Estimated by a model fitted to DFT

## monoclinic HfO2 (P21/c), complex of indium at a hafnium site and an iron atom at an interstitial site
estimated HSE06 results
remark: shallow levels aren't counted
thermodynamic charge transition level (+1/0) from the valence band: 2.63 eV